MoSe₂(0001) with a VP(101̄0) overlayer, fit 2; ML-r2SCAN+rVV10 (remark: this method failed a lab check); separation work: 0.34 J/m2
Pa-3 MgTe2(100) on P21/c As2Se3(010), fit 2; ML-r2SCAN+rVV10 (remark: this method failed a lab check); separation work: 0.28 J/m2
Al(110) with a Pt(100) overlayer; ML-r2SCAN+rVV10 (remark: this method failed a lab check); separation work: 5.58 J/m2
P-3m1 PtS2(0001) on P-43m Cu3NbSe4(100); ML-r2SCAN+rVV10 (remark: this method failed a lab check); separation work: 0.56 J/m2
Zr₉S₂(001) with a β-W(111) overlayer; ML-r2SCAN+rVV10 (remark: this method failed a lab check); separation work: 5.33 J/m2
SrSnO₃(010) with a MgB₂(101̄1) overlayer; ML-r2SCAN+rVV10 (remark: this method failed a lab check); separation work: 2.76 J/m2
SrRuO₃(010) with a GaAs(110) overlayer; ML-r2SCAN+rVV10 (remark: this method failed a lab check); separation work: 1.44 J/m2
SrCN₂(011̄2) with a MgF₂(110) overlayer, fit 2; ML-r2SCAN+rVV10 (remark: this method failed a lab check); separation work: 0.79 J/m2
RuAs₂(101) with a cubic CdSe(110) overlayer; ML-r2SCAN+rVV10 (remark: this method failed a lab check); separation work: 1.05 J/m2
Fd-3m C(100) on R-3m LiCoO2(10-14); ML-r2SCAN+rVV10 (remark: this method failed a lab check); separation work: 2.94 J/m2
CuScO₂(101̄0) with an Os(101̄0) overlayer; ML-r2SCAN+rVV10 (remark: this method failed a lab check); separation work: 1.88 J/m2
P63/mmc MoSe2(0001) on P-3m1 BaMg2Sb2(0001), fit 2; ML-r2SCAN+rVV10 (remark: this method failed a lab check); separation work: 0.40 J/m2